Task: estimate the ML-r2SCAN+rVV10 result for glassy HfO2–In2O3–SnO2–ZnO (37.9 mol% HfO2, 18.3 mol% In2O3, 28.4 mol% SnO2, 15.4 mol% ZnO) (remark: a learned potential made the glass).
Answer: density 7.55 g/cm³

Q: What does ML-r2SCAN with HSE06's shift give for glassy TiO2-HfO2 (molar ratio 87:13) (remark: a learned potential made the glass; this method failed a lab check)?
A: The predicted Tauc gap is 4.04 eV.